ML estimates for known or invented materials:

ML-r²SCAN+rVV10 run on copper tin bismuth antimonide (Cu4SnBi2Sb) (space group F-43m) finished: absorption of a small sphere in water (400 to 700 nm) = 13.4 μm²/μm³
ML-r2SCAN meta-GGA run on Sc2MgMn4Ga (space group P4/mmm) finished: absorption of a small sphere in water (400 to 700 nm) = 20.7 μm²/μm³
ML-r2SCAN meta-GGA run on zinc hafnium nitride (ZnHf8N4) (space group I4/m) finished: absorption of a small sphere in water (400 to 700 nm) = 16.8 μm²/μm³
ML-r2SCAN meta-GGA run on Ti2Ag2Si (space group C2/c) finished: absorption of a small sphere in water (400 to 700 nm) = 16.4 μm²/μm³